cubic Cu₃Au(100)/orthorhombic Pb₃O₄(100) was studied in ML-r2SCAN+rVV10 with HSE06 band edges (remark: this method failed a lab check), where its Schottky barrier to the conduction band equals 0.15 eV. Within ML-r2SCAN+rVV10 with HSE06 band edges, orthorhombic AuSn₄(110)/orthorhombic SrCaGe(001) (remark: this method failed a lab check) is found to have a Schottky barrier to the conduction band of 0.57 eV. P63/mmc Mg(0001) on I-42d CaGeN2(101) was studied in ML-r2SCAN+rVV10 with HSE06 band edges (remark: this method failed a lab check), where its Schottky barrier to the conduction band equals 1.87 eV. rhombohedral Y₂C(0001)/orthorhombic Sb₂S₃(100) was studied in ML-r2SCAN+rVV10 with HSE06 band edges (remark: this method failed a lab check), where its Schottky barrier to the conduction band equals 0.50 eV. orthorhombic VB(010)/cubic BaZrO₃(100) was studied in ML-r2SCAN+rVV10 with HSE06 band edges (remark: this method failed a lab check), where its Schottky barrier to the conduction band equals 1.11 eV. L21 Co₂FeAl(100)/orthorhombic Ag₃AsS₄(010) was studied in ML-r2SCAN+rVV10 with HSE06 band edges (remark: this method failed a lab check), where its Schottky barrier to the conduction band equals 0.78 eV. Within ML-r2SCAN+rVV10 with HSE06 band edges, bcc V(110)/rhombohedral InF₃(10-14), fit 2 (remark: this method failed a lab check) is found to have a Schottky barrier to the conduction band of 0.44 eV. hexagonal Ta₄AlC₃(0001)/orthorhombic AlGaN₂(010) [wurtzite (10-10)] was studied in ML-r2SCAN+rVV10 with HSE06 band edges (remark: this method failed a lab check), where its Schottky barrier to the conduction band equals 1.71 eV. Within ML-r2SCAN+rVV10 with HSE06 band edges, hexagonal Pd₂Si(10-10)/tetragonal CuInSe₂(110) (remark: this method failed a lab check) is found to have a Schottky barrier to the conduction band of -0.01 eV. Within ML-r2SCAN+rVV10 with HSE06 band edges, tetragonal Ti₅Se₄(110)/γ-Bi₂MoO₆(110) (remark: this method failed a lab check) is found to have a Schottky barrier to the conduction band of 0.10 eV. Within ML-r2SCAN+rVV10 with HSE06 band edges, Cmmm Ta5B6(010) on R-3m SrCN2(11-20) (remark: this method failed a lab check) is found to have a Schottky barrier to the conduction band of 1.62 eV. trigonal TiSe₂(0001)/cubic La₂Hf₂O₇(110) was studied in ML-r2SCAN+rVV10 with HSE06 band edges (remark: this method failed a lab check), where its Schottky barrier to the conduction band equals 4.36 eV. Within ML-r2SCAN+rVV10 with HSE06 band edges, tetragonal Ni₂B(110)/monoclinic Cu₂SiS₃(010) (remark: this method failed a lab check) is found to have a Schottky barrier to the conduction band of 1.57 eV. Within ML-r2SCAN+rVV10 with HSE06 band edges, rhombohedral PdCoO₂(01-12)/cubic SrTiO₃(100) (remark: this method failed a lab check) is found to have a Schottky barrier to the conduction band of 0.68 eV. tetragonal Hf₃Ge₂(100)/rock-salt MgO(100), fit 2 was studied in ML-r2SCAN+rVV10 with HSE06 band edges (remark: this method failed a lab check), where its Schottky barrier to the conduction band equals 2.23 eV. Within ML-r2SCAN+rVV10 with HSE06 band edges, cubic YH₂(110)/rhombohedral BaTiF₆(11-20) (remark: this method failed a lab check) is found to have a Schottky barrier to the conduction band of 0.45 eV.